This document contains no calculations or measurements, only machine-learned estimates of what each named method would give. Some random noise has been added.

The ML-HSE06 trapping energy (energy released when the neutral cluster binds one more neutral interstitial) for interstitial H held at a monovacancy with two Te substituted in its first shell in Si (Fd-3m) is 2.25 eV.
System: the nearest-neighbour pair of Ca at a site normally held by Mo and Bi on the Mo sublattice in monolayer MoSe2; functional: ML-HSE06; neutral-state binding energy: about 0.9 eV.
The value we adopt for the ML-HSE06 neutral binding energy (referenced to the two isolated neutral defects, positive if pairing is favoured) of Nb occupying one Zn site immediately neighbouring the Nb-on-Zn substitution in ZnO is 0.37 eV.
System: a single Mo atom replacing Ge next to Mo at a site normally held by Ge in Ge; functional: ML-HSE06; pair binding energy (energy of the isolated neutral defects minus that of the neutral pair): about 1.52 eV.
The ML-r2SCAN dopant segregation energy (positive if the dopant prefers the semiconductor interior to every interface site) for the P-on-Ge substitution at the RhTe2/Ge(110) interface (remark: an idealized interface) is -1.1 eV.
We report the ML-r2SCAN energy of segregation (dopant at the optimal interface site minus dopant in the semiconductor) for the Ni2In3/Si(001) heterointerface hosting substitutional Al on the Si site (remark: an idealized interface) as -1.3 eV.
Within ML-r2SCAN, the relaxed film-substrate work of separation for the In(101)/TeO2(101) (paratellurite structure) interface with 5.8 atoms/nm² of N (remark: not checked against measurements) comes to 0.10 J/m2.
The ML-r2SCAN number for the dopant segregation energy of interstitial Ru at the interface of C49-TiSi2 on SiGe(001) (remark: an idealized interface) is -3.0 eV.
